Estimates, from a fitted model

ML-estimated direct gap [eV]
Cs0.96Rb0.04BrO2: 4.1
BC2Fe3Rb2Zn: 1.6
Na2MgSnSe4: 2.5
RbGaTe2 (I4/mcm): 1.7
Sr0.46Ti0.995Mn0.005Pb0.54O3: 3.5
Cl3NSc2: 3.5
LiPb5WClO10: 3.3
SnS0.61Te0.39: 0.70